Estimated by a model fitted to DFT

crystal & system & method & energy released by the reaction Fe_i(+2) + H_i(+1) → Fe_i–H_i(+3) [eV] \\
\hline
m-HfO2 & interstitial Fe next to interstitial H & ML-estimated HSE06 & -0.25 \\